According to ML-r2SCAN+rVV10 with HSE06 band edges, NaCl-type TbAs(100) on cubic ScN(100) (remark: this method failed a lab check; 4f levels left out) has an n-SBH of 0.2 eV.
At the ML-r²SCAN level, LiWSbO6 in R3 shows a conduction-band effective mass of 0.9 m_e.
According to ML-HSE06 on a learned potential's paths, V_Li migration in Li3TaS4 in I-43m (ion charge: 1, path: the easiest) has an E_mig of 0.4 eV.
At the ML-r2SCAN+rVV10 with HSE06 band edges level, Fm-3m CaS(100) on Pm-3m TlBr(110) shows a valence-band edge of CaS above that of TlBr of 0.1 eV.
At the ML-r2SCAN+rVV10 level, Ta(110)/W2C(101) (remark: this method failed a lab check) shows a separation work of 5.1 J m⁻².
At the ML-r2SCAN, quasi-harmonic to first order level, HfMnSi in P-62m shows a r²SCAN orientation-averaged coefficient of linear thermal expansion at 300 K of 9 ×10⁻⁶ K⁻¹.
At the ML-r²SCAN level, V2GaAl2 in C2/c shows a bulk modulus B_0 of 113 GPa.
According to ML-r²SCAN, Pr3AlO6 in Cmc21 has a formation energy per atom of -3.6 eV atom⁻¹.
At the ML-r2SCAN+rVV10 with HSE06 band edges level, a cubic C(111)/rhombohedral RbIO3(11-20) stack shows a valence-band edge of C above that of RbIO3 of -0.1 eV.
At the ML-r²SCAN level, KSb2S2Se(0001) in P-3m1 shows a work function of 2.3 eV.
At the ML-r2SCAN+rVV10 level, Mg4Te3O(110) in Pmn21 shows an E_vac − E_VBM of 5.9 eV.
At the ML-HSE06 level, the point defect Sr_Na in Na2Se in Fm-3m (remark: further charges may be stable) shows an ε(+/0) − E_v of 3.0 eV.